Formula; Method; Result
I41/amd HfSiO4(110) on P63/mmc MoTe2(0001); ML-r2SCAN+rVV10 with HSE06 band edges; valence band offset of HfSiO4 with respect to MoTe2 -4.39 eV
film of cubic cesium lead bromide (100) on Mg3Nb6O11(01-12); ML-r2SCAN+rVV10 with HSE06 band edges; valence band offset of CsPbBr3 with respect to Mg3Nb6O11 -0.57 eV
film of monoclinic gallium oxide (100) on CuPN2(101); ML-r2SCAN+rVV10 with HSE06 band edges; valence band offset of Ga2O3 with respect to CuPN2 -2.04 eV
film of Ge4As2Te7(0001) on hexagonal lead bromide (0001) [4H polytype], coincidence cell 2; ML-r2SCAN+rVV10 with HSE06 band edges; valence band offset of Ge4As2Te7 with respect to PbBr2 2.79 eV
film of lead selenide (111) on silicon disulfide (010); ML-r2SCAN+rVV10 with HSE06 band edges; valence band offset of PbSe with respect to SiS2 3.01 eV
film of germanium(100) on indium phosphide (100), coincidence cell 2; ML-r2SCAN+rVV10 with HSE06 band edges; valence band offset of Ge with respect to InP 0.97 eV
film of RbLuS2(10-14) on AlInN2(010) [wurtzite (10-10)]; ML-r2SCAN+rVV10 with HSE06 band edges; valence band offset of RbLuS2 with respect to AlInN2 0.07 eV
Cmm2 V2MoO8(010) on I-42d SiO2(110); ML-r2SCAN+rVV10 with HSE06 band edges; valence band offset of V2MoO8 with respect to SiO2 1.49 eV
film of barium magnesium tungstate (111) on RbLaSe2(0001); ML-r2SCAN+rVV10 with HSE06 band edges; valence band offset of Ba2MgWO6 with respect to RbLaSe2 -1.04 eV
I41/a SrWO4(001) on Pnma CaH2(100); ML-r2SCAN+rVV10 with HSE06 band edges; valence band offset of SrWO4 with respect to CaH2 -2.65 eV
film of cubic lead titanate (100) on LaCuO2(01-12); ML-r2SCAN+rVV10 with HSE06 band edges; valence band offset of PbTiO3 with respect to LaCuO2 -0.48 eV
film of zirconium oxysulfide (110) on lithium fluoride (100); ML-r2SCAN+rVV10 with HSE06 band edges; valence band offset of ZrOS with respect to LiF 4.01 eV